Machine-learning estimates, not calculations

With surrogate r2SCAN+rVV10, we obtain for Pm-3m YZn(100) on I4/mcm Cr5B3(001) an interface separation energy of 3.93 J m⁻².
Calculations on CoAl(100) with a NiSi₂(110) overlayer with surrogate r2SCAN+rVV10 yield an interface separation energy of 4.85 J m⁻².